{"formula": "Nb3Hf on amorphous Al2O3", "xc": "ML-r2SCAN", "remark": "a learned potential made the glass", "unrelaxed work of adhesion [J m⁻²]": 3.20}
{"formula": "Ti3Ta/a-ZrO2 interface, with 4.5 interfacial O atoms per nm²", "xc": "ML-r2SCAN", "remark": "a learned potential made the glass", "unrelaxed work of adhesion [J m⁻²]": 4.08}
{"formula": "LaW on amorphous HfO2", "xc": "ML-r2SCAN", "remark": "a learned potential made the glass", "unrelaxed work of adhesion [J m⁻²]": 2.83}
{"formula": "largely disordered Y3Mo on amorphous HfO2 with 4.5 O/nm² between them", "xc": "ML-r2SCAN", "remark": "a learned potential made the glass", "unrelaxed work of adhesion [J m⁻²]": 3.87}
{"formula": "crystalline Ta3Ni/a-ZrO2 interface, with 2 interfacial O atoms per nm²", "xc": "ML-r2SCAN", "remark": "a learned potential made the glass", "unrelaxed work of adhesion [J m⁻²]": 3.83}
{"formula": "crystalline HfNb/a-ZrO2 interface, with 4.5 interfacial O atoms per nm²", "xc": "ML-r2SCAN", "remark": "a learned potential made the glass", "unrelaxed work of adhesion [J m⁻²]": 3.54}
{"formula": "largely disordered La3Cu/a-ZrO2 interface", "xc": "ML-r2SCAN", "remark": "a learned potential made the glass", "unrelaxed work of adhesion [J m⁻²]": 4.28}
{"formula": "crystalline Si on amorphous Al2O3", "xc": "ML-r2SCAN", "remark": "a learned potential made the glass", "unrelaxed work of adhesion [J m⁻²]": 1.94}
{"formula": "crystalline Ta3HfC4/a-ZrO2 interface", "xc": "ML-r2SCAN", "remark": "a learned potential made the glass", "unrelaxed work of adhesion [J m⁻²]": 2.16}
{"formula": "crystalline HfVN2/a-HfO2 interface", "xc": "ML-r2SCAN", "remark": "a learned potential made the glass", "unrelaxed work of adhesion [J m⁻²]": 2.41}
{"formula": "crystalline Ta3Tl/a-Al2O3 interface", "xc": "ML-r2SCAN", "remark": "a learned potential made the glass", "unrelaxed work of adhesion [J m⁻²]": 2.53}
{"formula": "W/a-ZrO2 interface", "xc": "ML-r2SCAN", "remark": "a learned potential made the glass", "unrelaxed work of adhesion [J m⁻²]": 3.20}
{"formula": "crystalline Au3Ni/a-ZrO2 interface, with 4.5 interfacial O atoms per nm²", "xc": "ML-r2SCAN", "remark": "a learned potential made the glass", "unrelaxed work of adhesion [J m⁻²]": 2.29}
{"formula": "largely disordered NiTa on amorphous HfO2", "xc": "ML-r2SCAN", "remark": "a learned potential made the glass", "unrelaxed work of adhesion [J m⁻²]": 3.52}
{"formula": "Pt3Al/a-SiO2 interface", "xc": "ML-r2SCAN", "remark": "a learned potential made the glass", "unrelaxed work of adhesion [J m⁻²]": 0.49}
{"formula": "Y3Pt on amorphous Al2O3", "xc": "ML-r2SCAN", "remark": "a learned potential made the glass", "unrelaxed work of adhesion [J m⁻²]": 3.54}
{"formula": "Zr3Pd on amorphous Al2O3", "xc": "ML-r2SCAN", "remark": "a learned potential made the glass", "unrelaxed work of adhesion [J m⁻²]": 3.32}
{"formula": "Nb3Ru/a-SiO2 interface", "xc": "ML-r2SCAN", "remark": "a learned potential made the glass", "unrelaxed work of adhesion [J m⁻²]": 2.06}
{"formula": "MgZn/a-Al2O3 interface", "xc": "ML-r2SCAN", "remark": "a learned potential made the glass", "unrelaxed work of adhesion [J m⁻²]": 1.59}
{"formula": "crystalline BaRu/a-ZrO2 interface, with 4.5 interfacial O atoms per nm²", "xc": "ML-r2SCAN", "remark": "a learned potential made the glass", "unrelaxed work of adhesion [J m⁻²]": 2.82}
{"formula": "Sc3Pt/a-HfO2 interface", "xc": "ML-r2SCAN", "remark": "a learned potential made the glass", "unrelaxed work of adhesion [J m⁻²]": 3.81}
{"formula": "crystalline TaZrN2/a-HfO2 interface", "xc": "ML-r2SCAN", "remark": "a learned potential made the glass", "unrelaxed work of adhesion [J m⁻²]": 1.23}
{"formula": "crystalline Nb3Ca on amorphous HfO2 with 7 O/nm² between them", "xc": "ML-r2SCAN", "remark": "a learned potential made the glass", "unrelaxed work of adhesion [J m⁻²]": 2.95}
{"formula": "Mo3Mg/a-ZrO2 interface", "xc": "ML-r2SCAN", "remark": "a learned potential made the glass", "unrelaxed work of adhesion [J m⁻²]": 2.38}